Estimates, from a fitted model

# ML-estimated static dielectric constant; ML-estimated enthalpy of formation ΔH_f [eV/atom]
La2Mn3O6 (Pbam) is 25.8, -2.84
DyTiNbO6 (Pnma) is 30.2, -3.36
S2SiO4 is 5.3, -1.73
RbTaSe3 is 24.3, -1.10
Ca2MgGe1.2Si0.8O7 is 12.1, -2.99
Ba2GeCl2O3 is 9.0, -2.74
AgBa1.6Hg0.4BrO5 is 12.2, -1.35
KNbZnO4 is 9.6, -2.48
Cu3Sm7BrO13 is 16.5, -2.99
PbZr0.31Ti0.69O3 is 229, -2.58
Na4Sr2YbV9O28 is 8.6, -2.63
Co2.79Fe0.21BiO6 is 18.6, -1.33
Ca0.71Sr0.29MnO3 is 36.4, -2.57
MgTiSnAs2O10 is 11.8, -2.14
Eu0.2Ca0.8O is 14.0, -3.29
Cl0.4Br0.6 is 4.32, -0.11